Cs2GdRuSe4O16 (P2/c, No. 13) by ML-r2SCAN → phonon free energy at 1000 K -260 meV/atom
RbSc(SeO3)2 (Pnma) by ML-r2SCAN → phonon free energy at 1000 K -272 meV/atom
Tb2AlMoO6 (Cmc21) by ML-r2SCAN → phonon free energy at 1000 K -213 meV/atom
MnSnTeO6 (P321, No. 150) by ML-r2SCAN+U → phonon free energy at 1000 K -195 meV/atom
SrGa4Cu2SnO12 (P-1) by ML-r2SCAN → phonon free energy at 1000 K -204 meV/atom
Na4GaRh3S8 (R-3m) by ML-r2SCAN → phonon free energy at 1000 K -321 meV/atom
SrWNiP2 (I-4m2, No. 119) by ML-r2SCAN → phonon free energy at 1000 K -352 meV/atom
Ba6TiO8 (Fm-3m) by ML-r2SCAN → phonon free energy at 1000 K -356 meV/atom
ordered Sr0.5Ca0.5Cu2Ir (Fmm2, No. 42) by ML-r2SCAN → phonon free energy at 1000 K -440 meV/atom
Na2ThBr6 (P-3m1, No. 164) by ML-r2SCAN+U → phonon free energy at 1000 K -544 meV/atom
ZnSiAg2Te3Se (P21, No. 4) by ML-r2SCAN+rVV10 → phonon free energy at 1000 K -489 meV/atom
Mg2Zr2TiAlN4 (R3m, No. 160) by ML-r2SCAN → phonon free energy at 1000 K -202 meV/atom
Cs2RbAs2PO6 (P63, No. 173) by ML-r2SCAN → phonon free energy at 1000 K -329 meV/atom
PGaSnS4 (Imma, No. 74) by ML-r2SCAN → phonon free energy at 1000 K -369 meV/atom
SrAl4GaSbO11 (C2/c) by ML-r2SCAN+U → phonon free energy at 1000 K -161 meV/atom
Lu2YO3N (I4mm, No. 107) by ML-r2SCAN → phonon free energy at 1000 K -257 meV/atom
RaSrZn2F8 (I-4) by ML-r2SCAN → phonon free energy at 1000 K -357 meV/atom
K2MgSnS4 (I-4, No. 82) by ML-r2SCAN → phonon free energy at 1000 K -395 meV/atom
AgScTe2 (I-42d, No. 122) by ML-r2SCAN+rVV10 → phonon free energy at 1000 K -524 meV/atom
ordered Na4Ta0.75Nb0.25V3O12 (R3, No. 146) by ML-r2SCAN → phonon free energy at 1000 K -234 meV/atom
Cs4PbCa2S6 (C2) by ML-r2SCAN → phonon free energy at 1000 K -483 meV/atom
Sr3Cu2O7 (I4/mmm, No. 139) by ML-r2SCAN+U → phonon free energy at 1000 K -275 meV/atom
Zr2BiP (P63/mmc, No. 194) by ML-r2SCAN → phonon free energy at 1000 K -376 meV/atom
HfAl9Ge5N3 (Cmcm, No. 63) by ML-r2SCAN → phonon free energy at 1000 K -276 meV/atom